ML estimates for materials that may not exist

| Compound | Symmetry | Method | DOS at EF [per eV per atom] |
|---|---|---|---|
| YTiAgAu | P4mm | ML-r2SCAN | 0.603 |